# ML estimates (not first-principles results)

Task: estimate the ML-r²SCAN result for Al2O3 covered by Pb3Bi (remark: a learned potential made the glass).
Answer: unrelaxed work of separation 0.25 J/m²

Task: estimate the ML-r²SCAN result for HfSiO4 covered by CoNb (remark: a learned potential made the glass).
Answer: unrelaxed work of separation 1.81 J/m²

Q: What does ML-r²SCAN give for SiO2 covered by crystalline Nb3ZrN4 (remark: a learned potential made the glass)?
A: The unrelaxed work of separation is 0.69 J/m².

Task: estimate the ML-r²SCAN result for Ta3Y on amorphous ZrO2 (remark: a learned potential made the glass).
Answer: unrelaxed work of separation 3.78 J/m²

Q: What does ML-r²SCAN give for Sr3Al on amorphous Al2O3 with 4.5 O/nm² between them (remark: a learned potential made the glass)?
A: The unrelaxed work of separation is 2.47 J/m².

Q: What does ML-r²SCAN give for ZrO2 covered by crystalline Nb3HfN4, interfacial oxygen 2 nm⁻² (remark: a learned potential made the glass)?
A: The unrelaxed work of separation is 4.14 J/m².

Task: estimate the ML-r²SCAN result for ZrO2 covered by crystalline Co3LuN4 (remark: a learned potential made the glass).
Answer: unrelaxed work of separation 2.25 J/m²

Q: What does ML-r²SCAN give for Al2O3 covered by crystalline SnRu (remark: a learned potential made the glass)?
A: The unrelaxed work of separation is 0.48 J/m².

Task: estimate the ML-r²SCAN result for ZrO2 covered by crystalline MoSc (remark: a learned potential made the glass).
Answer: unrelaxed work of separation 4.64 J/m²

Q: What does ML-r²SCAN give for HfSiO4 covered by crystalline Nb3TaC4, interfacial oxygen 2 nm⁻² (remark: a learned potential made the glass)?
A: The unrelaxed work of separation is 2.05 J/m².

Task: estimate the ML-r²SCAN result for HfO2 covered by W3Ba, interfacial oxygen 7 nm⁻² (remark: a learned potential made the glass).
Answer: unrelaxed work of separation 2.37 J/m²

Task: estimate the ML-r²SCAN result for largely disordered CaTi on amorphous Al2O3 with 4.5 O/nm² between them (remark: a learned potential made the glass).
Answer: unrelaxed work of separation 3.14 J/m²